# Machine-learning estimates for materials that may not exist (not calculations)

[ML-r2SCAN meta-GGA] TlPd2Se3 [P-3m1]: B_0 = 29.2 GPa
[ML-r²SCAN+rVV10] ZrIr3 (100)/TmMg (100) interface (remark: this method failed a lab check): ideal work of separation = 5.24 J/m²
[ML-r2SCAN meta-GGA] film of CoSn2 on CdS (10-10): interface energy = 0.51 J/m²
[ML-r2SCAN meta-GGA] tetragonal Ti4RuPd [P4/mmm, no. 123]: plasma energy = 3.77 eV
[ML-r²SCAN with hybrid band edges] a-Y0.9Al0.1O1.5/4H-SiC (remark: a learned potential made the glass; this method failed a lab check): conduction band discontinuity (Y0.9Al0.1O1.5 minus 4H-SiC) = 0.12 eV
[ML-r²SCAN+rVV10] Sr2PoBr2 [P-3m1], (01-13) surface: γ_surf = 0.34 J/m²
[ML-r²SCAN+rVV10 with HSE06 band edges] Fm-3m LiF(100) on R-3 MgPdF6(0001): ΔE_v (LiF relative to MgPdF6) = 1.32 eV
[ML-r2SCAN meta-GGA] Zr3Pt on top of a-ZrO2, with 2 O/nm² at the interface (remark: a learned potential made the glass): unrelaxed W_ad = 4.20 J/m²